A machine-learned model estimated all of the following values to approximate the stated functional; they are not calculations or measurements. Some random noise has been added.

Within the estimated r2SCAN meta-GGA approximation, the relaxed work of separation (impurity left on the energetically preferred surface) for Ag(001) bonded to TaSi$_{2}$(11-21) with C at a coverage of 0.80 ML in between (remark: not checked against measurements) takes the value about 1.0 J/m^2.
The estimated r2SCAN+rVV10 prediction for the work of separation (relaxed separated slabs minus the joined interface, per unit area, with the impurity on its preferred side) of a layer of TiN(001) on a substrate of Mo-terminated Mo$_{3}$Si(110) with 1.3e15 atoms/cm² of Ti sandwiched between them (remark: this method has passed no lab check, and failed one on pairs that react) is about 3.0 J/m^2.
For a system consisting of Co(0001)/Pt-terminated PtCoO$_{2}$(0001) with 2.1 atoms of F per square nanometre between film and substrate (remark: this method has passed no lab check, and failed one on pairs that react), the estimated r2SCAN+rVV10 work of separation is about 4.1 J/m^2.
Our estimated r2SCAN meta-GGA estimate of the relaxed work of separation for a film of Pt(001) on RuO$_{2}$(110) with 1.2e15 Al atoms per square centimetre at the interface (remark: not checked against measurements) is 3.65 J/m^2.
Our estimated r2SCAN+rVV10 estimate of the work of separation (relaxed separated slabs minus the joined interface, per unit area, with the impurity on its preferred side) for Rh(111)/IrO$_{2}$(101) with Si at an areal density of 3.1 nm^-2 between film and substrate (remark: this method has passed no lab check, and failed one on pairs that react) is 2.44 J/m^2.
In this work, the interfacial work of separation for Pb(001) on NiSi(011) with B at 8.1 atoms per nm² trapped beneath the film (remark: not checked against measurements) at the estimated r2SCAN meta-GGA level is 0.65 J/m^2.
With the estimated r2SCAN+rVV10 functional, the work of separation (relaxed, with the impurity staying on whichever surface gives the lower energy) for Fe(110) in contact with Sc$_{2}$O$_{3}$(110) across an interface containing C at an areal density of 4.4 nm^-2 (remark: this method failed a lab check: a work of adhesion's change between two substrates) works out to 1.5 J/m^2.
If estimated r2SCAN meta-GGA is used for Al$_{3}$Sc(111)/4H-structured SiC(11-20) with C at 0.81 monolayer coverage between film and substrate (remark: not checked against measurements), the resulting work of separation after relaxation is 2.2 J/m^2.
Question: For the interface between Fe(110) and Pd-terminated PdCoO$_{2}$(0001) containing 10.2 atoms/nm² of H (remark: not checked against measurements), what is the work of separation after relaxation in estimated r2SCAN meta-GGA? Answer: 3.4 J/m^2.
We consider the Au(111)/B-terminated NbB$_{2}$(0001) stack with C at 0.92 monolayer coverage between the layers (remark: this method has passed no lab check, and failed one on pairs that react), for which the estimated r2SCAN+rVV10 relaxed work of separation (impurity left on the energetically preferred surface) is 0.22 J/m^2.
For reference, the estimated r2SCAN+rVV10 film-substrate work of separation (including relaxation, with the impurity remaining on the surface where it is more stable) for a layer of Cr(110) on a substrate of PbWO$_{4}$(101) with 4.7e14 F atoms per square centimetre sandwiched between them (remark: this method failed a lab check: a work of adhesion's change between two substrates) is 0.7 J/m^2.
Our estimated r2SCAN meta-GGA estimate of the relaxed interfacial work of separation for the interface between Ni(111) and PtCoO$_{2}$(01-12) containing 1.2e15 atoms/cm² of Al (remark: not checked against measurements) is 3.2 J/m^2.
[estimated r2SCAN meta-GGA] The work of separation (relaxed separated slabs minus the joined interface, per unit area, with the impurity on its preferred side) for Rh(001) on LaScO$_{3}$(100) with H at a dose of 6.6e14 cm^-2 where the two meet (remark: not checked against measurements) is about 1.1 J/m^2.
